# ML estimates for real and hypothetical materials

With ML-r2SCAN meta-GGA, we obtain for tetragonal Rh16Pd48Zn7Mg in I4/mmm a highest plasma frequency of 4.25 eV.
Calculations on Lu2Ni2Sb in P4/mbm with ML-r2SCAN meta-GGA yield a highest plasma frequency of 5.27 eV.
With ML-r2SCAN meta-GGA, we obtain for Y2MgIr4Ga3 in P-4m2 a highest plasma frequency of 4.08 eV.
Calculations on tetragonal Zn2Ir4TiSc in P4/mmm with ML-r2SCAN meta-GGA yield a highest plasma frequency of 4.92 eV.
Calculations on orthorhombic Rh6ZnSc5 in Immm with ML-r2SCAN meta-GGA yield a highest plasma frequency of 4.23 eV.
With ML-r2SCAN meta-GGA, we obtain for tetragonal NiMnCaGe2 in I-4m2 a highest plasma frequency of 2.86 eV.
Calculations on Tm2Rh3Ge in R-3m with ML-r2SCAN meta-GGA yield a highest plasma frequency of 5.79 eV.
With ML-r2SCAN meta-GGA, we obtain for rhombohedral NiRuBIr in R3m a highest plasma frequency of 5.57 eV.
Calculations on rhombohedral Fe4V3 in R-3 with ML-r2SCAN meta-GGA yield a highest plasma frequency of 4.02 eV.
Calculations on hexagonal Cu3Co3Ga7V2Tb2 in P63/mmc with ML-r2SCAN meta-GGA yield a highest plasma frequency of 2.08 eV.
Calculations on trigonal Ta5GeSe8S in P-3m1 with ML-r2SCAN+rVV10 yield a highest plasma frequency of 2.77 eV.
With ML-r2SCAN meta-GGA, we obtain for La2Ni5Si4 in Fmmm a highest plasma frequency of 4.29 eV.
Calculations on Mn5Cr6GeB2 in P-1 with ML-r2SCAN meta-GGA yield a highest plasma frequency of 1.86 eV.
With ML-r2SCAN meta-GGA, we obtain for La3Y2Zn33Fe5Cu22 in C2/m a highest plasma frequency of 3.41 eV.
With ML-r2SCAN meta-GGA, we obtain for tetragonal CuSc2O7 in P4mm a highest plasma frequency of 1.89 eV.
With ML-r2SCAN meta-GGA, we obtain for PuGa3B2 in P6/mmm a highest plasma frequency of 3.43 eV.
With ML-r2SCAN meta-GGA, we obtain for Ba2GeIr3O12 in R-3m a highest plasma frequency of 1.10 eV.
With ML-r2SCAN meta-GGA, we obtain for Ba2PtSi3 in Fmmm a highest plasma frequency of 3.24 eV.
With ML-r2SCAN meta-GGA, we obtain for orthorhombic PdPr3Ge2 in Pmc21 a highest plasma frequency of 2.08 eV.
With ML-r2SCAN meta-GGA, we obtain for trigonal SnRh4As3 in P3 a highest plasma frequency of 2.50 eV.
Calculations on Hf2Pt2Ag2InAl in P-4m2 with ML-r2SCAN meta-GGA yield a highest plasma frequency of 3.60 eV.
Calculations on monoclinic VAl2Nb5Mn10 in C2/m with ML-r2SCAN meta-GGA yield a highest plasma frequency of 2.28 eV.
Calculations on orthorhombic Pt8BS2 in Pbcm with ML-r2SCAN meta-GGA yield a highest plasma frequency of 3.60 eV.
Calculations on triclinic Mn5Au2W2 in P-1 with ML-r2SCAN meta-GGA yield a highest plasma frequency of 2.52 eV.